Surrogate-model predictions (not calculations).

According to ML-DFT (r2SCAN), YCu3S3 (space group P-31m) (at 300 K) has a κ_L (isotopically pure) of 1.5 W m-1 K-1.

At the ML-DFT (r2SCAN) level, Rb2NpZrO6 (space group Fm-3m) (at 300 K) shows a κ_L (isotopically pure) of 8 W m-1 K-1.

According to ML-DFT (r2SCAN), Ba3Sc2O5Te (space group P4/mmm) (T/K = 300) has a κ_L (isotopically pure) of 4 W m-1 K-1.

According to ML-DFT (r2SCAN), BaSnS3 (space group Pnma) (temperature: 300) has an average lattice thermal conductivity κ_L at 300 K without isotope scattering (Boltzmann transport equation, r2SCAN) of 2.5 W m-1 K-1.

According to ML-DFT (r2SCAN), Na3La9O3(BO3)8 (space group P-62m) (T/K = 300) has a κ_L (isotopically pure) of 2.0 W m-1 K-1.

At the ML-DFT (r2SCAN) level, Li3SbO4 (lithium orthoantimonate) (space group P2/c) (T/K = 300) shows a κ_L (isotopically pure) of 5 W m-1 K-1.

At the ML-r²SCAN+rVV10 level, Na3Sc3TeSe8 (space group R-3m) (temperature: 300) shows an average lattice thermal conductivity κ_L at 300 K without isotope scattering (Boltzmann transport equation, r2SCAN) of 1.9 W m-1 K-1.

According to ML-DFT (r2SCAN), Ti(SO3)2 (titanium(IV) sulfite) (space group P21/c) (T/K = 300) has a κ_L (isotopically pure) of 1.6 W m-1 K-1.

At the ML-r²SCAN+rVV10 level, LuSbS3 (space group P21/m) shows an average lattice thermal conductivity κ_L at 300 K without isotope scattering (Boltzmann transport equation, r2SCAN) of 4 W m-1 K-1.

According to ML-r²SCAN+rVV10, Ba11Al3H2S12I5 (space group Pnma) (at 300 K) has a κ_L (isotopically pure) of 0.6 W m-1 K-1.

According to ML-DFT (r2SCAN), KTlMg2F6 (space group P4/mmm) has an average lattice thermal conductivity κ_L at 300 K without isotope scattering (Boltzmann transport equation, r2SCAN) of 2.6 W m-1 K-1.

At the ML-DFT (r2SCAN) level, KGaSiO4 (space group Pna21) (T/K = 300) shows a κ_L (isotopically pure) of 1.3 W m-1 K-1.

At the ML-r²SCAN+rVV10 level, CoAs3S4 (space group P21/m) (temperature: 300) shows an average lattice thermal conductivity κ_L at 300 K without isotope scattering (Boltzmann transport equation, r2SCAN) of 5 W m-1 K-1.

According to ML-DFT (r2SCAN), Ca2LaHfTi2NbO12 (space group P1) has an average lattice thermal conductivity κ_L at 300 K without isotope scattering (Boltzmann transport equation, r2SCAN) of 2.3 W m-1 K-1.

At the ML-DFT (r2SCAN) level, Sc2SiO5 (space group Cmc21) shows an average lattice thermal conductivity κ_L at 300 K without isotope scattering (Boltzmann transport equation, r2SCAN) of 8 W m-1 K-1.

According to ML-r²SCAN+rVV10, Ti3TeSe2 (space group Cc) has an average lattice thermal conductivity κ_L at 300 K without isotope scattering (Boltzmann transport equation, r2SCAN) of 7 W m-1 K-1.

According to ML-r²SCAN+U, MgZnF4 (space group Cmmm) (T/K = 300) has a κ_L (isotopically pure) of 12 W m-1 K-1.

At the ML-DFT (r2SCAN) level, MgCd2S3 (space group Cc) shows an average lattice thermal conductivity κ_L at 300 K without isotope scattering (Boltzmann transport equation, r2SCAN) of 6 W m-1 K-1.

According to ML-DFT (r2SCAN), Sr5Dy6Ho4O20 (space group Fd-3m) (T/K = 300) has a κ_L (isotopically pure) of 4 W m-1 K-1.

According to ML-DFT (r2SCAN), Cs4BaV6O18 (space group R3c) (T/K = 300) has a κ_L (isotopically pure) of 0.5 W m-1 K-1.

According to ML-DFT (r2SCAN), KZr2Cr4InO18 (space group P21/m) (at 300 K) has a κ_L (isotopically pure) of 1.0 W m-1 K-1.

According to ML-DFT (r2SCAN), Ba3Mn6W5N14 (space group P63/mmc) (T/K = 300) has a κ_L (isotopically pure) of 8 W m-1 K-1.

According to ML-DFT (r2SCAN), La4Al4SnGeS16 (space group R-3c) has an average lattice thermal conductivity κ_L at 300 K without isotope scattering (Boltzmann transport equation, r2SCAN) of 1.1 W m-1 K-1.

According to ML-DFT (r2SCAN), RbNa3(NO3)4 (space group R32) (T/K = 300) has a κ_L (isotopically pure) of 0.8 W m-1 K-1.